Estimates for ideal, clean interfaces

formula; functional; remark; work of separation [J/m²]
YbIn(111) on a CaMg2Sb2(10-11) substrate; ML-estimated r2SCAN+rVV10; this method failed a lab check: work of separation; 1.03
NiAl(110) in contact with Ga2O3(0001) (corundum type); ML-estimated r2SCAN+rVV10; this method failed a lab check: a work of adhesion's change between two substrates; 1.44
BaNbO3(110) on a ZrAl3(001) substrate; ML-estimated r2SCAN+rVV10; -; 1.61
Bi2Ir2O7(110) on a cubic CdS(110) substrate; ML-estimated r2SCAN+rVV10; this method failed a lab check: work of separation; 1.21
Rh(110) on a RuB2(110) substrate; ML-estimated r2SCAN+rVV10; -; 4.32
Pm-3m KMgH3(110) on Fm-3m MgSe(100); ML-estimated r2SCAN+rVV10; -; 0.68
hexagonal NbN(10-10) on a HoTl(100) substrate; ML-estimated r2SCAN+rVV10; -; 3.21
TiH2(101) on a ZnF2(100) substrate; ML-estimated r2SCAN+rVV10; this method failed a lab check: work of separation; 1.17
Ti(0001) on Ca-ended CaTiO3(010) (orthorhombic perovskite structure); ML-estimated r2SCAN+rVV10; this method failed a lab check: a work of adhesion's change between two substrates; 1.86
CuTe(001) on an YCuS2(100) substrate; ML-estimated r2SCAN+rVV10; this method failed a lab check: work of separation; 0.34
PtO2(010) on a CdTe(110) substrate; ML-estimated r2SCAN+rVV10; -; 1.55
SrSn2As2(0001) on a PdF4(100) substrate; ML-estimated r2SCAN+rVV10; this method failed a lab check: work of separation; 3.09